ML-PBEsol gives BaAg4Ge2 in Cmmm a mean atomic volume of 21 A^3/atom.
ML-optB86b-vdW gives ZrSTe in P4/nmm a mean atomic volume of 26 A^3/atom.
ML-r²SCAN+rVV10 gives CaAc2Sc2S7 in Cmc21 a mean atomic volume of 24 A^3/atom.
ML-r2SCAN gives CaCuN in P42/mmc a mean atomic volume of 15 A^3/atom.